Surrogate-model predictions

At the ML-HSE06 level, a nitrogen atom occupying an oxygen site paired with a nitrogen atom at an interstitial site in α-quartz SiO2 (remark: shallow levels aren't counted) shows a transition level above valence band (+1/0) of 2.74 eV.
At the ML-HSE06 level, Mo substituting for Ti paired with a C_i interstitial in anatase (TiO2) shows a binding energy for all-neutral constituents of 0.69 eV.
At the estimated HSE06 level, K on Sn's site next to interstitial Cr in alpha-SnO shows a binding energy (Fermi level at mid-gap) of 0.82 eV.
At the ML-estimated HSE06 level, the B_Hf-Sr_Hf pair in Hf0.5Zr0.5O2 in hafnia's polar orthorhombic form, with Hf and Zr in alternate (001) planes (remark: shallow levels aren't counted) shows a -1/-3 ionization level above the VBM of 1.88 eV.
According to ML-r2SCAN, the 0 state of S on the Se site paired with a Se vacancy in zinc-blende ZnSe has a migration energy of 2.22 eV.
According to surrogate HSE06, Y substituting for Ga with substitutional Fe on the Ga site as its nearest neighbour in wurtzite GaN [P63mc] has a binding energy with pair and constituents neutral of 0.07 eV.
At the surrogate HSE06 level, a nearest-neighbor pair of a F atom at an interstitial site and a Mg atom occupying a Si site in 4H-SiC [P63mc] shows a fixed-charge binding energy (q = -1) of 2.17 eV.
At the surrogate HSE06 level, Nb on the Ga site paired with a Ga vacancy in the -1 charge state in GaAs (zinc-blende) shows a hopping barrier for long-range diffusion of 2.13 eV.
According to surrogate HSE06, a nearest-neighbor pair of a Li atom at an interstitial site and C at an O site in ferroelectric orthorhombic HfO2 has an energy released by the reaction C_O(+4) + Li_i(+1) → C_O–Li_i(+5) of -0.3 eV.
At the estimated r2SCAN level, the Ni interstitial with charge +4 in bixbyite In2O3 shows a migration energy of 1.72 eV.
According to ML-estimated HSE06, a gallium atom occupying a zirconium site next to a K_i interstitial in monoclinic ZrO2 has a neutral complex dissociation energy of 5.22 eV.
At the surrogate HSE06 level, Ga on the Zn site paired with a Zn_i interstitial in wurtzite ZnO (remark: shallow levels aren't counted) shows a (+3/+1) level measured from the valence band maximum of 2.27 eV.
At the ML-predicted HSE06 level, the Mn_i defect and substitutional Ti on the B site on neighbouring sites in h-BN shows a binding energy of the +3 complex of -1.16 eV.
According to surrogate HSE06, a Cu_i interstitial paired with interstitial fluorine in fluorite CaF2 (remark: shallow levels aren't counted) has an energy of the +1/0 transition above the valence band top of 3.81 eV.
According to ML-estimated HSE06, a complex of Ga on the Al site and interstitial Cr in α-Al2O3 has a binding energy associated with Ga_Al(0) + Cr_i(+2) → Ga_Al–Cr_i(+2) of 0.13 eV.
At the ML-HSE06 level, the O_Ga-Ti_Ga pair in beta-Ga2O3 [C2/m] shows a complex binding energy, O_Ga(-2) + Ti_Ga(0) → O_Ga–Ti_Ga(-2) of 1.1 eV.